formula, symmetry, system, functional, remark, result
BeAg₂Cl₄, "I-42m, #121", -, ML-r2SCAN meta-GGA, -, formation energy -1.07 eV per atom
Nb₂TiTe₄, "C2/m, #12", -, ML-r2SCAN+rVV10, -, estimated band gap 0.00 eV
amorphous Sn61Ta39 oxide, -, -, ML-r2SCAN with HSE06's shift, a learned potential made the glass; this method failed a lab check, estimated Tauc gap 3.69 eV
RuLaCa₂Ra₃O₈, "C2/m, #12", -, ML-r2SCAN meta-GGA, without LO-TO splitting, highest zone-center phonon frequency 613 cm⁻¹
K (100) (Im-3m) on top of SrCuAs (10-10) (P6₃/mmc), -, -, ML-r2SCAN+rVV10 with HSE06 band edges, this method failed a lab check, electron barrier 0.42 eV
GaMn₂Sc₂SiO₁₀, "P-1, #2", -, ML-r2SCAN+U, -, bulk modulus 159 GPa
Co₂BaAs₂, "Cm, #8", (11-4) face, ML-r2SCAN meta-GGA, -, work function 3.28 eV
In0.375Ga0.625As/AlAs0.375Sb0.625 on ZnSe(001), -, -, ML-HSE06 with spin–orbit coupling, this method failed a lab check, hole barrier from the first layer into the second -0.25 eV
ZnCo₂Tc, "I4/mmm, #139", -, "ML-r2SCAN, quasi-harmonic to first order", -, mean linear thermal expansion at 300 K by r2SCAN 10.8 10⁻⁶/K
WFeSr₄O₈, "Cmmm, #65", -, ML-r2SCAN+U and HSE06, -, static dielectric constant 25.3
RhScSr₃S₆, "R-3c, #167", -, ML-GW (G0W0 from r2SCAN), -, estimated band gap 2.84 eV
"Fm-3m NdSe(100) on P-1 HfZrO4(001) [baddeleyite (001)], fit 2", -, -, ML-r2SCAN+rVV10 with HSE06 band edges, this method failed a lab check; 4f levels left out, electron barrier 0.62 eV
Sn₃Mg₂O₈, "P6₃mc, #186", beryllium interstitial (Beᵢ), "an ML model of the study of a defect (r2SCAN, against HSE06's band edges)", further charges may be stable, "defect's formation energy in mid-gap, under the growth that favours it -1.26 eV"
VTi₃, "P312, #149", (0001) face, ML-r2SCAN meta-GGA, -, work function 4.12 eV
A15 columbium, -, dilute solid solution of gold, ML-r2SCAN meta-GGA, -, heat of solution from its element -0.97 eV
Sr2B2Se6, R-3, -, ML-HSE06 hybrid DFT, -, estimated band gap 2.14 eV